{"formula": "CaAl2Ga2O8", "sg": "P-1", "xc": "ML-r2SCAN", "static k value": 8.1}
{"formula": "Cu2PdPtS4", "sg": "Pbam", "xc": "ML-r2SCAN", "modulus of elasticity in shear [GPa]": 29.8}
{"formula": "Lu2Zn2O5 (100) surface", "sg": "Pnnm", "case": "from the bulk band edges", "xc": "ML-HSE06", "valence band maximum below the vacuum level [eV]": 6.41}
{"formula": "Cu(Cd) alloy at 650 K", "xc": "ML-r2SCAN", "free energy of solute segregation to grain boundaries [eV]": -0.50}
{"formula": "K3CdPu2O9 (20-1) surface", "sg": "Cm", "case": "from the bulk band edges", "xc": "ML-r²SCAN+U", "valence band maximum below the vacuum level [eV]": 4.76}
{"formula": "HfSn(BO3)2", "sg": "R-3", "case": "(10-11) surface", "xc": "an ML model of the study of adsorption in HSE06 (starting from r²SCAN's structures)", "E_ad of H using HSE06 [eV]": 1.19}
{"formula": "K2Li5Sb5", "sg": "Cmcm", "case": "(011) surface", "xc": "ML-r2SCAN", "E_surf [J m-2]": 0.33}
{"formula": "a-(SiO2)0.773(Al2O3)0.141(La2O3)0.086", "xc": "an ML model of a learned potential", "mass per unit volume [g/cm^3]": 2.93}
{"formula": "Bi2Se3O10(100)/strontium hafnate (010) stack", "xc": "ML-r²SCAN+rVV10", "remark": "this method failed a lab check", "work of separation [J m-2]": 0.99}
{"formula": "aluminum nitride (0001) covered by Au3Cu", "xc": "ML-r2SCAN", "interfacial energy [J m-2]": 1.76}
{"formula": "Ta4CdP", "sg": "P4/mcc", "xc": "ML-r2SCAN", "bulk resistivity at room temperature [μΩ·cm]": 61}
{"formula": "CdCr2Se3Te", "sg": "Imm2", "xc": "ML-HSE06", "predicted electronic band gap [eV]": 0.87}
{"formula": "Sr4Nb3RuO12 (010) surface", "sg": "P-1", "xc": "ML-r2SCAN", "E_surf [J m-2]": 1.28}
{"formula": "CrMo3O9", "sg": "Cc", "xc": "ML-r²SCAN+U", "CBM effective mass [m₀]": 3.1}
{"formula": "La0.5Bi0.5Al0.75Sc0.25O3–lanthanum aluminate heterointerface on a (001) LSAT substrate", "xc": "an ML model of a dielectric-dependent hybrid+SOC", "remark": "this method failed a lab check", "E_v(La0.5Bi0.5Al0.75Sc0.25O3) - E_v(LaAlO3) [eV]": 0.35}
{"formula": "Li3Mg2Zn7In3Se2S13", "sg": "P1", "case": "nitrogen incorporated on the sulfur sublattice (N_S)", "xc": "an ML model of the study of a defect (r²SCAN, against HSE06's band edges)", "remark": "further charges may be stable", "defect formation enthalpy at mid-gap E_F under the growth conditions most favourable to the defect [eV]": 2.27}